Surrogate-model predictions

Calculations on O-terminated PdCoO2(0001) (delafossite type) with a Sc(0001) overlayer with ML-predicted r²SCAN+rVV10 (remark: this method has passed no lab check, and failed one on pairs that react) yield an interfacial work of separation of 6.62 J m-2.

Calculations on tetragonal Pd4Se(001) grown on rhombohedral Fe2O3(01-12) with ML-predicted r²SCAN+rVV10 (remark: this method failed a lab check: work of separation) yield an interfacial work of separation of 1.92 J m-2.

Calculations on monoclinic Ir4Si5(001) grown on cubic PtAl(111) with ML-predicted r²SCAN+rVV10 yield an interfacial work of separation of 3.88 J m-2.

With ML-predicted r²SCAN+rVV10, we obtain for WC-type ZrTe(10-10) grown on AlB2-type YSi2(10-11) an interfacial work of separation of 0.61 J m-2.

Calculations on tetragonal Nb4N5(001) grown on rhombohedral HgIn(01-12) with ML-predicted r²SCAN+rVV10 yield an interfacial work of separation of 1.15 J m-2.

Calculations on FeB-type ZrGe(001) grown on orthorhombic YGe(010) with ML-predicted r²SCAN+rVV10 yield an interfacial work of separation of 2.12 J m-2.

With ML-predicted r²SCAN+rVV10, we obtain for I41md NbP(001) on F-43m InP(110) (remark: this method failed a lab check: work of separation) an interfacial work of separation of 2.78 J m-2.

With ML-predicted r²SCAN+rVV10, we obtain for Cmcm Al2TiO5(010) on Fm-3m KI(110) an interfacial work of separation of 0.32 J m-2.